ML estimates for real and hypothetical materials (not calculations)

ML-r2SCAN+rVV10 with HSE06 band edges run on cubic titanium nitride (100)/orthorhombic palladium diselenide (001) (remark: this method failed a lab check) finished: Schottky barrier Φ_n = 0.23 eV